# A fitted model's guesses for known or invented materials (not calculations)

* amorphous Ga26Se74: ML-r²SCAN with HSE06's shift (remark: a learned potential made the glass; this method failed a lab check) predicted Tauc gap 1.4 eV
* amorphous Te0.87Al0.13O1.935: ML-r²SCAN with HSE06's shift (remark: a learned potential made the glass; this method failed a lab check) predicted Tauc gap 3.6 eV
* amorphous Ga30Ge8S62: ML-r²SCAN with HSE06's shift (remark: a learned potential made the glass; this method failed a lab check) predicted Tauc gap 2.5 eV
* amorphous La59B37Si4 oxide: ML-r²SCAN with HSE06's shift (remark: a learned potential made the glass; this method failed a lab check) predicted Tauc gap 5.8 eV
* amorphous As24Ba48Ge28: ML-r²SCAN with HSE06's shift (remark: a learned potential made the glass; this method failed a lab check) predicted Tauc gap 1.7 eV
* amorphous B54Co46 oxynitride with 24% N: ML-r²SCAN with HSE06's shift (remark: a learned potential made the glass; this method failed a lab check) predicted Tauc gap 4.0 eV
* amorphous Al2O3-SrO-B2O3-TiO2 (29.9 mol% Al2O3, 16.1 mol% B2O3 and 7.3 mol% TiO2, balance SrO): ML-r²SCAN with HSE06's shift (remark: a learned potential made the glass; this method failed a lab check) predicted Tauc gap 4.9 eV
* amorphous SiO2-SnO2-WO3 (36 mol% SnO2 and 25 mol% WO3, balance SiO2): ML-r²SCAN with HSE06's shift (remark: a learned potential made the glass; this method failed a lab check) predicted Tauc gap 4.2 eV
* amorphous Si0.52Ge0.27Y0.21OxNy (N/(N+O) = 0.25): ML-r²SCAN with HSE06's shift (remark: a learned potential made the glass; this method failed a lab check) predicted Tauc gap 4.7 eV
* amorphous S27Si61Te12: ML-r²SCAN with HSE06's shift (remark: a learned potential made the glass; this method failed a lab check) predicted Tauc gap 1.5 eV
* amorphous SiO2-Na2O-GeO2-Al2O3 (11.5 mol% GeO2, 10.9 mol% Na2O and 4 mol% Al2O3, balance SiO2): ML-r²SCAN with HSE06's shift (remark: a learned potential made the glass; this method failed a lab check) predicted Tauc gap 5.8 eV
* amorphous Ge77Cr23 oxide: ML-r²SCAN with HSE06's shift (remark: a learned potential made the glass; this method failed a lab check) predicted Tauc gap 4.3 eV
* amorphous Ge31S16Te53: ML-r²SCAN with HSE06's shift (remark: a learned potential made the glass; this method failed a lab check) predicted Tauc gap 0.6 eV
* amorphous Si76Ba9Ta8B7 oxynitride with 22% N: ML-r²SCAN with HSE06's shift (remark: a learned potential made the glass; this method failed a lab check) predicted Tauc gap 4.5 eV
* amorphous Se10Si25Te65: ML-r²SCAN with HSE06's shift (remark: a learned potential made the glass; this method failed a lab check) predicted Tauc gap 1.0 eV
* amorphous Al0.55Ta0.2La0.17Hf0.08OxNy (N/(N+O) = 0.39): ML-r²SCAN with HSE06's shift (remark: a learned potential made the glass; this method failed a lab check) predicted Tauc gap 3.8 eV